{"compound": "BaN7Si4Y", "space_group": "P6_3mc", "method": "ML-r²SCAN", "κL (avg., isotopically pure, 300 K, r2SCAN-BTE) [W/(m·K)]": 10.9}
{"compound": "Ga5O12Sc3", "space_group": "P-1", "system": "temperature: 300", "method": "ML-r²SCAN", "κL (avg., isotopically pure, 300 K, r2SCAN-BTE) [W/(m·K)]": 8.4}